Q: What does an ML model of the study of adsorption in HSE06+D4 (starting from r2SCAN's structures) give for the (100) face of OSnZn (Pnma)?
A: The adsorption energy of O by HSE06+D4 is 1.13 eV.

Task: estimate the ML-HSE06 result for Mo4CTe5 (C2/m).
Answer: estimated band gap 0.00 eV

Q: What does ML-HSE06 give for K2NaN3H6 (P4_2/m)?
A: The estimated band gap is 3.56 eV.

Task: estimate the ML-HSE06 result for FeVScP2O8F5 (I-4).
Answer: estimated band gap 3.08 eV

Task: estimate the ML-HSE06+D3 result for a V_S× center in Be27PoS26 (F-43m) (under sulfur-rich conditions).
Answer: defect formation energy 4.91 eV

Task: estimate the ML-r2SCAN+U result for U2NaKO6 (P2/m).
Answer: estimated band gap 2.06 eV

Q: What does ML-r2SCAN+rVV10 give for bilayer Zr2SiAsTe2 (remark: this method failed a lab check)?
A: The work of separation is 0.412 J/m².

Task: estimate the ML-r2SCAN+rVV10 result for the (110) face of SrO (Fm-3m).
Answer: ionization potential 3.64 eV

Q: What does ML-r2SCAN give for a single Mg ↔ Fe site swap in FeMgBa2O3Se (P4/nmm) (charge: 0)?
A: The energy to exchange two nearby atoms is 0.67 eV.

Q: What does ML-HSEsol give for HfZr3SrN3 (Pm-3m)?
A: The energy of formation is -1.27 eV per atom.

Task: estimate the ML-r2SCAN+rVV10 result for koettigite (Zn3(AsO4)2·8H2O).
Answer: hole mass 7.6 m_e

Task: estimate the ML-DD-r2SCANH with spin-orbit coupling result for Gd3AsO7 (Pnma).
Answer: estimated band gap 5.56 eV

Task: estimate the ML-r2SCAN+U result for V2HfMgO6 (P1).
Answer: mean electron mass 14.9 electron masses

Q: What does ML-r2SCAN give for Y2Cd3BiF15 (Cmce)?
A: The energy of formation is -3.25 eV per atom.

Task: estimate the ML-r2SCAN+rVV10 result for AlSiS (R-3m).
Answer: energy of formation -0.67 eV per atom

Task: estimate the ML-r2SCAN result for the (11-1) face of Ga5C4 (P2/m).
Answer: surface energy 0.77 J/m²

Q: What does ML-r2SCAN with HSE06's shift give for non-crystalline 60.4BaO-23.1HfO2-9.9Sc2O3-6.6SiO2 (mol%) (remark: a learned potential made the glass; this method failed a lab check)?
A: The estimated Tauc gap is 4.89 eV.

Q: What does ML-r2SCAN give for the (110) face of ScMg11Se8S4 (P1)?
A: The surface energy is 0.55 J/m².

Task: estimate the ML-r2SCAN with HSE06 band edges result for a Li_Zn center in AlZn2AgS4 (I-42m) (remark: further charges may be stable).
Answer: transition level above valence band (0/-1) 0.44 eV

Q: What does ML-r2SCAN give for the (001) surface of SrAgAu2Ga (I-4m2)?
A: The surface energy is 0.86 J/m².

Task: estimate the ML-r2SCAN+rVV10 result for monolayer zirconium diselenide contacted by titanium ditelluride.
Answer: unrelaxed work of separation 0.27 J/m²

Q: What does ML-r2SCAN and r2SCAN+rVV10 give for Si2S3 (Pnma)?
A: The electronic permittivity is 7.66.

Q: What does ML-HSE06+SOC give for the InAs1−xSbx (x = 0.375)/Al0.25Ga0.75As0.0625Sb0.9375 heterojunction, coherently strained to (110)-oriented AlSb (remark: this method failed a lab check)?
A: The hole barrier from the first layer into the second is -0.11 eV.

Task: estimate the ML-r2SCAN result for CuMgSr6 (Amm2).
Answer: plasma frequency 2.33 eV

Q: What does ML-r2SCAN give for La in dilute solid solution in Rh?
A: The heat of solution from its element is 0.44 eV.

Task: estimate the ML-r2SCAN+rVV10 with HSE06 band edges result for Pm-3m KZnF3(110) on Fd-3m Ge(100).
Answer: valence offset (film less substrate) -4.82 eV

Task: estimate the ML model of a learned potential result for amorphous Sc38Al37Y25 oxide.
Answer: density 3.94 g/cm³

Q: What does ML-r2SCAN give for Ag4ZrSe4 (I-42m) (temperature: 300)?
A: The mean lattice thermal conductivity with one isotope of each element at 300 K by the Boltzmann equation in r2SCAN is 0.48 W/(m K).

Q: What does ML-HSE06 give for SnZn4CaO7 (Pna2_1)?
A: The estimated band gap is 2.97 eV.

Task: estimate the ML-r2SCAN result for the In3Mg/a-Al2O3 interface (remark: a learned potential made the glass; this method failed a lab check).
Answer: effective work function 3.62 eV

Task: estimate the ML-r2SCAN+rVV10 result for a single Ag ↔ Sn site swap in Sn2Ag2Te3 (P2_1/c) (charge: 0).
Answer: energy to exchange two nearby atoms 0.50 eV

Task: estimate the ML-r2SCAN result for Al15Nb2La2 (R-3m).
Answer: shear modulus 64 GPa